Crystal, Space group, Case, Functional, Remark, Result
TiRu2, P-3m1, -, ML-DFT-r2SCAN, -, energy span of the magnon dispersion 175 meV
BiS2, C2/m, "F on S's site, in the growth that favours it most", ML-r2SCAN+rVV10 with HSE06 band edges, further charges may be stable, formation energy in the +1 charge state with the Fermi level at the valence band maximum -0.14 eV